Estimated by a model fitted to DFT

1. Se1 Zn1, Se-vacancy-assisted migration of Se-site As, singly negative: ML-predicted HSE06 migration barrier 2.42 eV
2. La2 O3 in P-3m1, No. 164, diffusion of interstitial Sr, hexagonal, doubly positive: ML-predicted r²SCAN migration barrier 1.47 eV
3. InP in F-43m, Cr migration by the interstitial mechanism, zinc-blende, charge 0: ML-HSE06 migration barrier 0.66 eV
4. Rh in Fm-3m, Te migration by the vacancy mechanism, fcc, on Rh's site, paired with a vacancy of Rh: estimated r²SCAN migration barrier 1.83 eV
5. AlAs in F-43m, Ni migration by the interstitial mechanism, zinc-blende, charge +2: ML-estimated HSE06 migration barrier 0.81 eV
6. Ga1 Sb1, diffusion of interstitial P, singly negative: surrogate r²SCAN migration barrier 0.78 eV
7. TaN in P-6m2, In migration by the vacancy mechanism, WC-type, on N's site, paired with a vacancy of N: surrogate r²SCAN migration barrier 5.22 eV
8. C1 Si1 in F-43m, No. 216, diffusion of interstitial He, 3C, doubly positive: estimated HSE06 migration barrier 2.21 eV
9. Li1 O3 Ta1 in R3c, No. 161, diffusion of interstitial Co, rhombohedral, doubly positive: ML-predicted HSE06 migration barrier 1.97 eV
10. BN in P63/mmc, Co migration by the interstitial mechanism, hexagonal, charge +3: ML-predicted r²SCAN migration barrier 0.63 eV
11. Be1 O1 in P63mc, No. 186, diffusion of interstitial Bi, wurtzite, singly positive: ML-estimated HSE06 migration barrier 1.55 eV
12. Hf1 O2 in P21/c, No. 14, diffusion of interstitial Ag, monoclinic, net charge 0: ML-estimated r²SCAN migration barrier 2.08 eV
13. S1 Zn1 in F-43m, No. 216, Zn-vacancy-assisted migration of Zn-site Sn, zinc-blende, net charge 0: ML-predicted r²SCAN migration barrier 1.62 eV
14. O2 Zr1 in P42/nmc, No. 137, diffusion of interstitial C, tetragonal, doubly positive: surrogate r²SCAN migration barrier 1.26 eV
15. Ga1 N1, diffusion of interstitial Fe, triply positive: estimated HSE06 migration barrier 1.59 eV
16. S2 W1 in P63/mmc, No. 194, diffusion of interstitial Ga, bulk 2H, triply positive: surrogate r²SCAN migration barrier 1.03 eV